A fitted model's guesses for known or invented materials (not calculations).

P6222 NbGe2(0001) on I-42d ZnSiAs2(110) by ML-r²SCAN+rVV10 (remark: this method failed a lab check) → interface separation energy 1.55 J/m2
Na(111) on top of Na2S(110) by ML-r²SCAN+rVV10 (remark: this method failed a lab check) → interface separation energy 0.39 J/m2
TiAl(110) on top of cubic HfO2(110) by ML-r²SCAN+rVV10 (remark: this method failed a lab check) → interface separation energy 1.91 J/m2
Hf3Te2(001) on top of Si2N2O(110) by ML-r²SCAN+rVV10 (remark: this method failed a lab check) → interface separation energy 0.47 J/m2
P4/nmm BiOCl(001) on Fm-3m SrO(100), fit 2 by ML-r²SCAN+rVV10 (remark: this method failed a lab check) → interface separation energy 0.31 J/m2
Cu3AsS4(010) on top of tetragonal BaTiO3(110) by ML-r²SCAN+rVV10 (remark: this method failed a lab check) → interface separation energy 0.77 J/m2
Bi2Se3(0001) on top of Co2FeSi(111) by ML-r²SCAN+rVV10 (remark: this method failed a lab check) → interface separation energy 2.18 J/m2
R-3m Sr2NBr(0001) on R3m MoS2(0001) by ML-r²SCAN+rVV10 (remark: this method failed a lab check) → interface separation energy 0.16 J/m2
SrNb4O6(001) on top of Cu2HgSiTe4(103) by ML-r²SCAN+rVV10 (remark: this method failed a lab check) → interface separation energy 0.91 J/m2
MgTe(11-20) on top of SnO(001) by ML-r²SCAN+rVV10 (remark: this method failed a lab check) → interface separation energy 0.22 J/m2
Cr3Si(100) on top of CuAlSe2(101) by ML-r²SCAN+rVV10 (remark: this method failed a lab check) → interface separation energy 2.02 J/m2
ZnO(0001)A on top of La2SiO5(10-1) by ML-r²SCAN+rVV10 (remark: this method failed a lab check) → interface separation energy 1.54 J/m2
Ca3GeO(110) on top of ilmenite-type CaSnO3(0001) by ML-r²SCAN+rVV10 (remark: this method failed a lab check) → interface separation energy 1.55 J/m2
P-3m1 La2O2S(0001) on Pnma Sb2S3(100) by ML-r²SCAN+rVV10 (remark: this method failed a lab check) → interface separation energy 0.40 J/m2
SrTiO3(100) on top of CoS2(100) by ML-r²SCAN+rVV10 (remark: this method failed a lab check) → interface separation energy 0.86 J/m2
CuAl2(110) on top of Pd3S(110), lattice match 4 by ML-r²SCAN+rVV10 (remark: this method failed a lab check) → interface separation energy 3.68 J/m2